# Output of a DFT surrogate for known or invented materials

glassy As₃₅Sb₁₆Te₄₉ was studied in ML-DFT-HSE06 (remark: a learned potential made the glass), where its predicted band gap excluding tail states equals 1.29 eV.